Machine-learning estimates, not calculations

Crystal, Symmetry, System, Theory, Remark, Result
wurtzite AlN, -, As substituting for N and Mn at an interstitial site side by side, ML-predicted HSE06, shallow levels aren't counted, transition level above valence band (+3/+2) 1.03 eV
alpha-Al2O3, R-3c, C substituting for Al as a nearest neighbour of Cu at an interstitial site, estimated HSE06, shallow levels aren't counted, "-3/-4 level, VBM-referenced 7.27 eV"
3C-SiC, F-43m, substitutional Ba on the C sublattice next to Cl replacing a C atom, surrogate HSE06, shallow levels aren't counted, energy of the +2/+1 transition above the valence band top 1.62 eV
germanium, -, single Te atom replacing Ge as a nearest neighbour of an extra Li atom between lattice sites, ML-HSE06, shallow levels aren't counted, thermodynamic charge transition level (+3/+1) from the valence band 0.44 eV
beta-Ga2O3, C2/m, nearest-neighbor pair of Re at a Ga site and N replacing an O atom, surrogate HSE06, shallow levels aren't counted, +3/+2 level relative to the VBM 1.37 eV
β-Si3N4, P63/m, Ca replacing a Si atom next to Te substituting for N, surrogate HSE06, shallow levels aren't counted, transition level above valence band (0/-1) 2.07 eV
sphalerite ZnSe, -, substitutional Mn on the Zn site adjacent to interstitial H, ML-estimated HSE06, shallow levels aren't counted, ε(+1/0) − E_V 1.15 eV
2H-MoS2, P63/mmc, one Mo atom in place of a host S atom adjacent to the La_Mo substitutional defect, ML-estimated HSE06, shallow levels aren't counted, transition level above valence band (0/-1) 1.14 eV
monoclinic ZrO2, -, single F atom replacing O immediately neighbouring interstitial Zr, ML-estimated HSE06, shallow levels aren't counted, energy of the -1/-2 transition above the valence band top 5.11 eV
diamond cubic Si, Fd-3m, Ag in place of one Si atom paired with Pd on the Si site, ML-estimated HSE06, shallow levels aren't counted, ε(0/-1) above the valence band maximum 0.62 eV
wurtzite GaN, -, complex of Na on the Ga site and S substituting for N, ML-HSE06, shallow levels aren't counted, E(+1/0) − E_VBM 0.38 eV
"Hf0.5Zr0.5O2 in hafnia's polar orthorhombic form, with Hf and Zr in alternate (001) planes", -, I on O's site next to Zn on Hf's site, surrogate HSE06, shallow levels aren't counted, ε(+6/+3) above the valence band maximum 0.54 eV
polar orthorhombic HfO2, -, Al on Hf's site next to interstitial Na, surrogate HSE06, shallow levels aren't counted, location of ε(0/-1) above the valence band edge 5.89 eV
InGaZnO4, P2/m, "substitutional Sr on the Zn site immediately neighbouring substitutional B on the Ga site, an ordered alloy", surrogate HSE06, shallow levels aren't counted, transition level above valence band (+2/+1) 0.07 eV
quartz-type GeO2, -, one Na atom in place of a host Ge atom immediately neighbouring the Hf-on-Ge substitution, ML-HSE06, shallow levels aren't counted, thermodynamic -2/-3 level above the valence band 3.53 eV
cubic InP, F-43m, W_In-K_i pair, estimated HSE06, shallow levels aren't counted, transition level above valence band (+2/+1) 0.95 eV
α-quartz SiO2, -, substitutional Sn on the Si sublattice next to Te on the O site, estimated HSE06, shallow levels aren't counted, "+3/+2 level, VBM-referenced 0.54 eV"
hafnon (HfSiO4), -, As on O's site next to Ga on Hf's site, estimated HSE06, shallow levels aren't counted, E(+2/0) − E_VBM 2.43 eV
zinc-blende SiGe, -, "interstitial H and an interstitial Na atom on neighbouring sites, an ordered alloy", ML-predicted HSE06, shallow levels aren't counted, position of the +2/0 level above the VBM 0.03 eV
hexagonal La2O3, -, Nb at a site normally held by La in the first coordination shell of the Al-on-La substitution, ML-predicted HSE06, shallow levels aren't counted, E(-1/-2) − E_VBM 4.95 eV
wurtzite ZnO, -, Al-on-Zn substitution and a single N atom replacing O on neighbouring sites, ML-estimated HSE06, shallow levels aren't counted, E(+1/0) − E_VBM 0.57 eV
MgO, Fm-3m, S_O substitution paired with scandium at a magnesium site, ML-estimated HSE06, shallow levels aren't counted, transition level above valence band (0/-1) 6.31 eV
bixbyite In2O3, Ia-3, Zr_In substitutional defect directly beside the Na_In substitutional defect, surrogate HSE06, shallow levels aren't counted, ε(+1/0) − E_V 0.43 eV
hexagonal BN, -, complex of a N_B substitution and a vacancy on the B site, surrogate HSE06, shallow levels aren't counted, (-1/-2) level measured from the valence band maximum 4.16 eV